Approximate values: calculated results with some random noise added.

According to approximate r2SCAN with HSE06 band edges, the p-SBH for MgIr2 on 4H-SiC(0001) (remark: this method failed its lab check) equals 1.71 eV.
If you need the complex binding energy (As_N^{×} + As_N^{•} → (As_N-As_N)^{•}, positive if bound) for the As_N-As_N complex in wurtzite GaN, approximate DFT (r2SCAN) gives 0.51 eV.
The value we adopt for the approximate HSE06 with spin–orbit coupling conduction band offset (In0.3125Ga0.6875As0.9375P0.0625 relative to Al0.625Ga0.375As0.125P0.875) of Al0.625Ga0.375As0.125P0.875/In0.3125Ga0.6875As0.9375P0.0625, coherently strained to (001)-oriented AlAs is about 0.11 eV.
With approximate DFT (r2SCAN), the E_form(vacancy) for Pd migration by the vacancy mechanism in Mo (Im-3m, bcc, on Mo's site, paired with a vacancy of Mo) is 2.52 eV.
The short answer is that the approximate hybrid DFT (HSE06) dopant segregation energy (interface minus Si bulk) for Pb in place of Ge or Si at the interface of Si0.5Ge0.5 on Si(110) (1.19×10¹⁴ per cm²) (remark: the alloy is an ordered stand-in) is about 0.10 eV.
Density functional theory with approximate DFT (r2SCAN) puts the impurity segregation energy (interface minus bulk Si0.5Ge0.5) for F as an interstitial at the interface of Si0.5Ge0.5 on Si(111) (0.65×10¹⁴ per cm²) (remark: the alloy is an ordered stand-in) at 0.14 eV.
Result for the H_i-Mg_Al complex in rhombohedral AlLaO3 (R-3c), approximate PBE0 level, complex binding energy (Mg_Al′ + H_i′ → (Mg_Al-H_i)′′, positive if bound): about -0.2 eV.
For the Hf_Al-Hf_Al complex in rhombohedral AlLaO3 (remark: the host may rearrange around Hf_Al–Hf_Al(0)), approximate hybrid DFT (HSE06) gives the complex binding energy (neutral pair from neutral constituents, positive if bound) as about 0.4 eV.
Using approximate hybrid DFT (HSE06), we find that the E_mig for 3D diffusion for interstitial Fe diffusion in GeSi (F-43m, ordered zinc-blende, net charge 0, unpaired electrons: 2) (remark: The search reached its limit of time before it had tried every likely hop, so a lower path is likelier than usual) is 0.75 eV.
